Surrogate-model predictions

The Co interstitial, q = 0 in monoclinic ZrO2 was studied in ML-predicted r2SCAN, where its migration energy equals 1.89 eV.